Estimates, from a fitted model

Columns: ML-estimated E_g [eV]; ML-estimated volume per atom [Å³]; ML-estimated heat of formation [eV/atom]; ML-estimated zero-frequency dielectric constant
Sr2LuNb0.97Tb0.03O6: 3.91 13.8 -3.42 28
LiH$_{4}$C$_{2}$O$_{2}$N$_{3}$: 5.48 9.5 -0.65 4.4
Si(SO$_{3}$)$_{2}$: 6.77 13.5 -1.77 5.2
BiMnNbO$_{5}$: 2.12 13.4 -2.20 29
Ba$_{0.2}$Zn$_{1.1}$Cu$_{1.65}$SnO$_{4.1}$: 1.88 13.1 -1.47 11
Al$_{1.99}$V$_{0.01}$O$_{3}$: 5.35 8.6 -3.46 10
K$_{2}$Sc$_{2}$GeS$_{6}$: 2.47 24 -1.60 11
Ge$_{0.94}$P$_{0.06}$O$_{2}$: 5.00 12.5 -1.97 8